According to ML-r2SCAN meta-GGA, amorphous Si38W31La16Al15 oxide (remark: a learned potential made the glass) has a static dielectric constant ε0 of 8.1.
According to ML-r2SCAN meta-GGA, the Sr_In–In_Sr double antisite in strontium indium nitride Sr2InN in No. 63 (charge: 0) has a ΔE for site exchange of a nearby atom pair of 1.86 eV.
At the ML-r2SCAN+rVV10 level, the (1 1 0) surface of CaGeSe2 in No. 11 shows a VBM depth below vacuum of 4.54 eV.
At the ML model of a dielectric-dependent hybrid + SOC level, the PbHf0.25Ge0.75O3/KTaO3 heterojunction (substrate: CaTiO3(001)) (remark: this method failed a lab check) shows a conduction band discontinuity ΔEc (positive if higher in KTaO3) of -0.27 eV.
According to ML-r2SCAN+rVV10, a Cu (001)/Si-terminated X1 oxyorthosilicate-type La2SiO5 (010) stack (remark: this method failed a lab check) has a work of interfacial separation per unit area of 0.89 J m⁻².
At the ML-r2SCAN meta-GGA level, the (10-11) surface of Li-Mg-Ga compound Li4MgGa2 in No. 166 shows a surface energy per unit area of 0.68 J m⁻².
According to ML-r2SCAN+U and HSE06, CuN2O6 in No. 92 has a static εr of 4.73.
According to ML-r2SCAN meta-GGA, Ho2O2S in No. 164 (remark: without LO-TO splitting) has a top zone-centre optical mode of 474 1/cm.
According to ML-r2SCAN meta-GGA, the (0 1 0) surface of scandium silicide ScSi2 in No. 70 has an electron work function of 4.08 eV.
According to ML-r2SCAN meta-GGA, the (0 1 0) surface of hafnium tantalum technetium carbide Hf3TaTc4C4 in No. 28 has a surface energy per unit area of 1.99 J m⁻².
At the ML-r2SCAN+rVV10 level, the strontium calcium phosphide SrCa4P8 in No. 12 shows a formation enthalpy of -1.09 eV/atom.
At the ML-r2SCAN with hybrid band edges level, an a-P0.8Be0.2O2.2 gate dielectric on Ge7Sn (remark: a learned potential made the glass; this method failed a lab check) shows an electron injection barrier of 4.78 eV.
At the ML-r2SCAN meta-GGA level, the calcium titanium nitride CaTiN2 in No. 122 shows an optical dielectric constant calculated with r2SCAN of 6.38.
According to ML-r2SCAN+U, the cesium chromium fluoride Cs3CrF6 in No. 129 has a formation enthalpy of -3.13 eV/atom.
According to ML-GGA-PBEsol, Li5Pb2Pd24Si6 in No. 166 has a bulk modulus B of 144 GPa.
According to ML-G0W0 with spin-orbit coupling, Y3As2PO12 in P-1 has an estimated VBM–CBM gap of 7.27 eV.
According to ML-HSE06 hybrid DFT, Bi3F5O2 in No. 62 has an estimated VBM–CBM gap of 4.95 eV.
At the ML-r2SCAN+rVV10 level, a-Ag0.53Mg0.16Te0.31 (remark: a learned potential made the glass) shows a tensile modulus of 43.3 GPa.
At the ML model of a dielectric-dependent hybrid + SOC level, the La0.5Y0.5InO3/SrZr0.5Sn0.5O3 heterojunction (substrate: Ba0.5Pb0.5TiO3(001)) (remark: this method failed a lab check) shows a conduction band discontinuity ΔEc (positive if higher in SrZr0.5Sn0.5O3) of 1.17 eV.
At the ML-r2SCAN+rVV10 level, Pm-3m LaMg(100) on Fm-3m MgO(100) (remark: this method failed a lab check) shows an interface separation energy of 0.62 J m⁻².
According to ML-r2SCAN meta-GGA, a Co3Mg gate electrode on a-HfSiO4, with 7 interfacial O atoms per nm² (remark: a learned potential made the glass) has an unrelaxed work of adhesion of 2.21 J m⁻².
According to ML-r2SCAN+rVV10, the (1 0 1) surface of Tl7H33C14N3O12 in No. 15 has a surface energy per unit area of 0.24 J m⁻².
At the ML-r2SCAN meta-GGA level, the (0 0 1) surface of GeN5Sc2W in No. 8 (from the bulk band edges) shows a VBM depth below vacuum of 4.80 eV.
At the ML-r2SCAN with hybrid band edges level, amorphous La0.6Si0.4O1.03N0.44 on GaN (remark: a learned potential made the glass; this method failed a lab check) shows an electron injection barrier of 1.76 eV.